Q: What does ML-r2SCAN give for amorphous P91Zr9 oxynitride with 6% N (remark: a learned potential made the glass)?
A: The total dielectric constant (electronic + ionic) is 5.88.

Task: estimate the ML-r2SCAN result for Si0.88Zn0.12O0.513N0.912 glass (remark: a learned potential made the glass).
Answer: total dielectric constant (electronic + ionic) 7.7